crystal	functional	remark	conduction band offset Ec(second layer) − Ec(first layer) [eV]
InP/MgSe on ZnSe0.0625Te0.9375(001)	ML-HSE06 + spin-orbit coupling	this method failed a lab check	0.89